Within ML-r2SCAN+rVV10, RuY4Br4 [C2/c, no. 15] is found to have a CBM effective mass of 3.5 m_e. PdRb6Ge4Cl24 [C2/m, no. 12] was studied in ML-r2SCAN+rVV10, where its formation energy equals -1.54 eV per atom. a-Hf–La–Al–O–N (26.8 at.% Hf, 6.7 at.% La, 3.7 at.% Al, 50.3 at.% O and 12.6 at.% N) was studied in ML-r2SCAN+rVV10 (remark: a learned potential made the glass), where its formation energy E_f equals -3.27 eV per atom. Ge2H6N4O [P21/c, no. 14] was studied in ML-HSE06, where its predicted band-gap energy equals 4.91 eV.